Neural-network predictions

formula	space group	system	method	remark	result
Ti3C2Cl2/ML WSi2N4 junction	-	-	ML-r2SCAN+rVV10 with HSE06 band edges	this method failed a lab check	electron barrier 1.90 eV
monoclinic NaNbTe6	Cc	-	ML-r2SCAN	without LO-TO splitting	highest zone-center phonon 234 cm-1
monoclinic Al2Au18Cu15Fe2Rh	Cc	-	ML-r2SCAN	-	estimated band gap 0.00 eV
tetragonal Ga2SiSnSr	P4/mmm	-	ML-r2SCAN	-	shear modulus 19.1 GPa
cubic cadmium selenide (110)/In6WO12(11-20)	-	-	ML-r2SCAN+rVV10	this method failed a lab check	work of separation 0.77 J/m²
interface of InGaAs (43.75% In) with In0.4375Al0.5625As0.1875Sb0.8125 on a (001) In0.25Ga0.75As substrate	-	-	ML-HSE06 + SOC	this method failed a lab check	hole barrier from the first layer into the second -0.71 eV
orthorhombic EuIrRh2	Cmcm	-	ML-r2SCAN	-	shear modulus 57 GPa
orthorhombic ordered Sn0.75Si0.25O2	Pmc21	(0 1 0) face	ML-RPBE	-	adsorption energy of H by RPBE -0.87 eV
orthorhombic MnRb2S4Si	Fddd	-	ML-HSE06	-	estimated band gap 3.73 eV
interface of aluminum arsenide with In0.375Ga0.625As0.125P0.875 on a (110) GaAs substrate	-	-	ML-HSE06 + SOC	this method failed a lab check	electron barrier from the first layer into the second 0.03 eV
interface of germanium with InAlAs (56.25% In) on a (110) GaAs substrate	-	-	ML-HSE06 + SOC	this method failed a lab check	hole barrier from the first layer into the second 0.58 eV
a-Ge66S31Te3	-	-	ML-HSE06	a learned potential made the glass	estimated gap without tail states 1.60 eV